Machine-learning estimates, not calculations

film of cubic Ni3Ge(110) on hexagonal GaN(11-20) / ML-predicted r²SCAN+rVV10 (remark: this method failed a lab check: work of separation) / W_sep 2.63 J m⁻²
Pm-3n V3Sb(100) on R-3m BaSiF6(10-10) / ML-predicted r²SCAN+rVV10 (remark: this method failed a lab check: work of separation) / W_sep 0.59 J m⁻²